Machine-learning estimates.

monoclinic C<sub>5</sub>H<sub>7</sub>FO<sub>4</sub> (P2<sub>1</sub>/c, monoclinic)
functional: ML-r2SCAN+rVV10
estimated energy gap: 5.47 eV

MgTe/AlSb<sub>0.125</sub>As<sub>0.875</sub> heterojunction, strained to Hg<sub>0.5</sub>Mg<sub>0.5</sub>Se (001)
functional: ML-HSE06 with spin–orbit coupling
remark: this method failed a lab check
VBM of MgTe relative to AlAs<sub>0.875</sub>Sb<sub>0.125</sub>: -0.66 eV